Estimates, from a fitted model

For each compound: ML-estimated band gap [eV]; ML-estimated hardness [GPa]; ML-estimated Debye temperature Θ_D [K]; ML-estimated volume per atom [Å³]; ML-estimated incompressibility [GPa]
Sr3Ta2NiO9 3.9, 9.4, 442, 12.65, 160
KNd2CuSe4 1.6, 2.20, 220, 26.8, 46
BaHgS4Ge 3.1, 1.76, 200, 26.3, 34
SbCoO3 2.4, 8.1, 438, 11.91, 120
ZnSc2S2.9Se1.1 1.9, 3.65, 328, 21.4, 79
Zn4CrSe2O8F6 3.4, 4.00, 364, 12.52, 71
Ba2ScInTe5 (Cmc21, no. 36) 1.2, 1.81, 180, 34.5, 32
Cs2InAgI2Br4 (Fm-3m, no. 225) 2.3, 0.95, 127, 36.6, 20
Ba3V2Se1.6S2.4O16 2.6, 3.50, 313, 14.66, 47
Rb2Sn4O9 3.4, 6.3, 386, 14.90, 110
Tl2ZnSnSe4 1.2, 1.23, 156, 27.0, 26
ordered Si2.25Ge0.75N4 4.9, 23.8, 855, 10.86, 220
Ba0.1Zn0.9S 3.3, 2.32, 317, 20.7, 68
Ga5Ge(MnS3)4 2.6, 3.42, 299, 21.1, 51
Cs3Bi0.31Sb1.69I9 1.9, 0.487, 110, 46.3, 12
TlAg2SbS3 1.8, 0.82, 137, 23.7, 26
Mn7GeO12 1.7, 10.1, 527, 10.29, 170
KAlS2 4.5, 1.28, 262, 25.1, 27
RbBi9(Cd2Se9)2 0.73, 0.99, 162, 28.5, 36
P2Se2.44S0.56 2.4, 0.72, 185, 25.3, 16
SbInTe 0.72, 1.63, 166, 32.4, 26
Cs3GdSe3 3.0, 0.85, 129, 40.9, 18
SrGeAg2Se4 (I222, no. 23) 1.4, 1.48, 174, 25.4, 40
RbB5H2O9 6.3, 4.75, 396, 10.99, 27